# Surrogate-model predictions for possibly hypothetical materials

[ML-r2SCAN with HSE06's shift] non-crystalline Al₀.₅Si₀.₂₄Mg₀.₂P₀.₀₆Ox (remark: a learned potential made the glass; this method failed a lab check): estimated Tauc optical gap = 5.88 eV
[ML-r2SCAN with HSE06's shift] non-crystalline Si₀.₄₇B₀.₂₅Al₀.₁₇Hf₀.₁₁Ox (remark: a learned potential made the glass; this method failed a lab check): estimated Tauc optical gap = 6.48 eV